Machine-learning estimates, not calculations

| formula | case | method | remark | result |
|---|---|---|---|---|
| rock-salt ZrN | Re on N moving with a neighbouring V_N | ML-r2SCAN | - | long-range migration barrier 3.96 eV |
| alpha-GaN | Br on N's site next to S on N's site | ML-predicted HSE06 | shallow levels aren't counted | energy of the +3/+1 transition above the valence band top 2.53 eV |